Properties predicted by machine learning for real and hypothetical materials:

ML-r2SCAN+rVV10 predicts that bilayer YOCl (remark: this method failed a lab check) has a work of separation W_sep of 0.266 J m-2.
ML-r2SCAN+rVV10 gives bilayer TiNbTe4 (remark: this method failed a lab check) a work of separation W_sep of 0.371 J m-2.